Machine-learning estimates for possibly hypothetical materials.

We ran ML-r²SCAN on AsCa3P2 (P-62m, hexagonal) and found that its shear modulus μ is 35.2 GPa.

When the ScCo–AlN(10-10) interface is calculated with ML-r²SCAN with HSE06 band edges (remark: this method failed a lab check), the n-type barrier height is 2.38 eV.

When CrF22Fe3K3Rb7 (C2/c, monoclinic) is calculated with ML-HSE, the predicted energy band gap is 4.01 eV.

We ran ML-r²SCAN on Hf4Mn3Mo9C16 (Pmmm) and found that its bulk modulus B0 is 278 GPa.

We ran ML-r²SCAN+rVV10 on Ga(010) deposited on TaC(110) (remark: this method failed a lab check) and found that its ideal work of separation is 3.10 J m⁻².

We ran an ML model of a dielectric-dependent hybrid with spin–orbit coupling on the PbTi0.25Ge0.75O3/NaTa0.5Sb0.5O3 heterojunction on a (001) LaAlO3 substrate (remark: this method failed a lab check) and found that its conduction band step from PbTi0.25Ge0.75O3 to NaTa0.5Sb0.5O3 is 1.10 eV.

When CaTiO3(010) [Pnma]/CuInO2(01-12) [R-3m] is calculated with ML-r²SCAN+rVV10 (remark: this method failed a lab check), the ideal work of separation is 1.50 J m⁻².

When amorphous Se60Mg34Y6 oxynitride with 19% N is calculated with ML-HSE (remark: a learned potential made the glass), the predicted Eg (with band tails) is 3.81 eV.

We ran ML-HSE on glassy tantalum tellurium yttrium oxide (Te/(Ta+Te+Y) = 0.24, Y/(Ta+Te+Y) = 0.07) (remark: a learned potential made the glass) and found that its predicted Eg (with band tails) is 4.20 eV.

When glassy zinc aluminum oxide (Zn0.81Al0.19O1.095) is calculated with ML-r²SCAN+rVV10 (remark: a learned potential made the glass), the formation energy per atom (E_form) is -1.91 eV/atom.

When a Ca3Mo/a-HfSiO4 stack is calculated with ML-r²SCAN (remark: a learned potential made the glass), the unrelaxed work of separation is 2.80 J m⁻².

When LaOBr(001) [P4/nmm]/Cu(111) [Fm-3m] is calculated with ML-r²SCAN+rVV10 (remark: this method failed a lab check), the ideal work of separation is 0.58 J m⁻².

We ran ML-r²SCAN+rVV10 with HSE06 band edges on the NaCl(110) [Fm-3m]/SnO(001) [P4/nmm] interface and found that its valence band step from SnO to NaCl is -3.39 eV.

When zirconium titanium antimonide (ZrTiSb) (Pmmn, orthorhombic) is calculated with ML-r²SCAN, the bulk modulus B0 is 111 GPa.

We ran ML-r²SCAN with HSE06 band edges on the Re–3C-SiC(100) interface (remark: this method failed a lab check) and found that its n-type barrier height is 0.55 eV.

When the NbPt2–ZnTe(001) interface is calculated with ML-r²SCAN with HSE06 band edges (remark: this method failed a lab check), the n-type barrier height is 1.42 eV.